Values estimated by a neural network for materials that may not exist (not calculations).

ML-r2SCAN+rVV10 run on 2L-Bi₂Te₂S (remark: this method failed a lab check) finished: work of adhesion (W_ad) = 0.289 J/m²